Estimates from a network trained on simulations for real and hypothetical materials (not first-principles results)

Y₅Sc₅Sn₆ (Amm2, No. 38), (011) face by an ML model of the study of adsorption in HSE06+D4 (starting from r2SCAN's structures) -> adsorption energy of H by HSE06+D4 -1.35 eV
Ba₄Sb₂S (Pnma, No. 62) by ML-r2SCAN+rVV10 -> bulk modulus 29.4 GPa